Estimates, from a fitted model

compound | ML-estimated formation enthalpy [eV/atom]
gadolinium monoxide is -3.13
cubic AlIr2 intermetallic (Fd-3m, no. 227) is -0.51
Br3N is 0.20
gallium monochloride is -0.92
Si2NBr5 is -1.02
potassium europium oxide KEuO2 is -2.79
cadmium aluminum oxide CdAl4O7 is -3.11
strontium cerium yttrium oxide SrCe0.94Y0.06O2.975 is -3.54